# Surrogate-model predictions for real and hypothetical materials

| compound | symmetry | theory | mean linear thermal expansion at 300 K by r2SCAN [10⁻⁶/K] |
|---|---|---|---|
| AgLiGeO2 | P1 | ML-r²SCAN, quasi-harmonic to first order | 15.5 |
| radium actinium carbide RaAc2C4 | Fd-3m | ML-r²SCAN, quasi-harmonic to first order | 9.7 |